Estimates, from a fitted model

# ML-estimated thermal conductivity [W m⁻¹ K⁻¹]; ML-estimated energy of formation [eV per atom]; ML-estimated incompressibility [GPa]
Mg3(SeO3)3H2O | 1.99, -1.73, 51
SrAg2GeSe4 | 0.51, -0.77, 41
LiAlSi3O8 | 3.04, -3.17, 80
Bi2Ce6Rh | 1.02, -0.71, 43
CdGeTe3 | 0.64, -0.26, 31
HfAu5 | 26.2, -0.33, 160
RbBaZrF7 | 1.10, -3.92, 34
LiBa3SbO6 | 1.36, -2.63, 90
KBiTe2 | 0.78, -0.61, 28
Na2MgIn0.8Ga0.2F7 | 2.13, -3.18, 57
Tl0.68Ag0.3InTe1.56Se0.44 | 0.307, -0.40, 25
NdRu4As12 (space group #204) | 3.20, -0.49, 130
Mg3Ge2Te6 | 1.36, -0.61, 31
SnTeS3 | 1.16, -0.29, 29
TaBeBr | 16.5, -0.69, 44
TiH4 | 14.7, -0.17, 69